Estimated by a model fitted to DFT

formula & functional & remark & work of separation [J/m²] \\
\hline
rhombohedral NaTlO₂(101̄4)/tetragonal Ca₄Sb₂O(001) stack & ML-estimated r²SCAN+rVV10 & - & 1 \\
tetragonal HfSiS(001)/cubic NaCl(100) stack & ML-estimated r²SCAN+rVV10 & this method failed a lab check: work of separation & 0.2 \\